Neural-network predictions for known or invented materials (not simulated directly).

ML-DFT-r2SCAN run on monoclinic TlFeSe3 in #9 finished: electronic permittivity by r2SCAN = 10